A machine-learned model estimated all of the following values to approximate the stated functional; they are not calculations or measurements. Some random noise has been added.

In the ML-estimated HSE06 description of the O_i defect attached to a cluster of two Al substituted next to a vacancy in Ge, the interstitial trapping energy (energy before capture minus energy after, neutral charge states throughout) is 3.2 eV.
This section concerns a single Mo atom replacing Si as a nearest neighbour of the Ge_Si substitutional defect in silicon, whose pair binding energy (energy of the isolated neutral defects minus that of the neutral pair) in ML-estimated HSE06 is 0.18 eV.
The value we adopt for the ML-estimated r2SCAN+rVV10 film-substrate work of separation (including relaxation, with the impurity remaining on the surface where it is more stable) of Ti(0001) in contact with Ga-ended 211 MAX-type Ti2GaC(0001) across an interface containing 5.3e14 atoms/cm² of P (remark: this method has passed no lab check, and failed one on pairs that react) is 2.75 J/m².
Note on an interface holding 2.4 F atoms per square nanometre between TiN(001) and fluorite-type NiSi2(110) (remark: this method has passed no lab check, and failed one on pairs that react): relaxed film-substrate work of separation with ML-estimated r2SCAN+rVV10 is 0.7 J/m².
Going by ML-estimated r2SCAN, the impurity-modified work of separation for an overlayer of Nb(110) on Ta2C(01-11) (anti-CdI2 structure) with Mn at a dose of 2.3e14 cm^-2 at the buried interface (remark: not checked against measurements) should be 3.8 J/m2.
For reference, the ML-estimated r2SCAN dopant segregation energy (positive if the dopant prefers the semiconductor interior to every interface site) for B on a host lattice site at the interface of Ge(001) with an overlayer of ScGe (remark: an idealized interface) is -0.63 eV.
Note that the ML-estimated HSE06 neutral complex binding energy for GeO2 (P42/mnm) with the W-on-Ge substitution sitting right next to one Cl atom in an interstitial position is about 1.1 eV.
